Q: What does ML-PBEsol give for CaGeAl [P6₃/mmc, no. 194]?
A: The K0 is 53 GPa.

Task: estimate the ML-r2SCAN result for Cu₃Ti₄P₈ [P4̄m2, no. 115].
Answer: K0 139 GPa

Q: What does ML-r2SCAN+U give for V₂S₃O₁₂ [R3̄, no. 148]?
A: The K0 is 60 GPa.

Q: What does ML-r2SCAN give for Co₃Sc₂ZrSiC₃ [R3m, no. 160]?
A: The K0 is 184 GPa.

Task: estimate the ML-r2SCAN+U result for BiAlMnO₄ [R3c, no. 161].
Answer: K0 99 GPa

Q: What does ML-r2SCAN give for Rh₄Al₄Cu₆CoLaO₂₄ [Fd3̄, no. 203]?
A: The K0 is 241 GPa.

Task: estimate the ML-r2SCAN result for In4Nb7Cd5O24 [Amm2].
Answer: K0 105 GPa

Task: estimate the ML-r2SCAN result for GaSc₂O₄ [C2/c, no. 15].
Answer: K0 151 GPa

Q: What does ML-r2SCAN give for Sn₂Zn₃MgRa₃ [P6₃mc, no. 186]?
A: The K0 is 30 GPa.

Task: estimate the ML-r2SCAN result for Au₃₈GaIn₂Sc₂₁ [R3̄m, no. 166].
Answer: K0 118 GPa

Task: estimate the ML-r2SCAN result for VPd5Cu2 [Pbam].
Answer: K0 178 GPa

Q: What does ML-r2SCAN give for Al₂SrCaGe₂ [P3̄m1, no. 164]?
A: The K0 is 52 GPa.

Task: estimate the ML-r2SCAN result for CN [Pnnm, no. 58].
Answer: K0 329 GPa

Task: estimate the ML-r2SCAN result for Ir₄YLa₂Ge₃ [P4̄m2, no. 115].
Answer: K0 142 GPa

Q: What does ML-r2SCAN+U give for Y2V2Si3O12 [C2/c]?
A: The K0 is 153 GPa.

Q: What does ML-r2SCAN give for RhMg₂Y [Cmcm, no. 63]?
A: The K0 is 66 GPa.

Task: estimate the ML-r2SCAN+U result for Cr₈Ag₇AsF₄₈ [P1̄, no. 2].
Answer: K0 27 GPa

Task: estimate the ML-r2SCAN result for ZnAl₂Y₆ [Immm, no. 71].
Answer: K0 53 GPa

Q: What does ML-r2SCAN+rVV10 give for Ta₅Te₈ [Pm, no. 6]?
A: The K0 is 59 GPa.

Q: What does ML-r2SCAN+rVV10 give for La5AsTe5 [Cmcm]?
A: The K0 is 52 GPa.

Task: estimate the ML-r2SCAN result for PtGa₉Sc₂ [P4/mmm, no. 123].
Answer: K0 90 GPa

Q: What does ML-r2SCAN give for Zr₂ScBaN₄ [Imma, no. 74]?
A: The K0 is 175 GPa.

Q: What does ML-r2SCAN+rVV10 give for Cs4Pb8Sn [I4mm]?
A: The K0 is 13 GPa.

Task: estimate the ML-r2SCAN result for Pd₂Ce₃O₈ [I4/mmm, no. 139].
Answer: K0 178 GPa

Task: estimate the ML-r2SCAN result for Ni2Ti3O8 [P63mc].
Answer: K0 165 GPa

Q: What does ML-r2SCAN give for ScGd₂₄B₇O₄₈ [Cm, no. 8]?
A: The K0 is 141 GPa.

Q: What does ML-r2SCAN give for ZrMg₂YLa₂Ca₂ [P3̄m1, no. 164]?
A: The K0 is 32 GPa.

Q: What does ML-r2SCAN+rVV10 give for ordered CdTe₀.₂₅Se₀.₇₅ [I4̄2m, no. 121]?
A: The K0 is 51 GPa.

Task: estimate the ML-r2SCAN result for ZnNi₆Mg₁₂ [Im3̄, no. 204].
Answer: K0 64 GPa

Task: estimate the ML-r2SCAN+rVV10 result for HgCaGe₂S₆ [P1, no. 1].
Answer: K0 32 GPa

Task: estimate the ML-r2SCAN result for Al₂Ca₆O [Fm3̄m, no. 225].
Answer: K0 37 GPa

Q: What does ML-r2SCAN give for KDyW2O8 [Pbcn]?
A: The K0 is 60 GPa.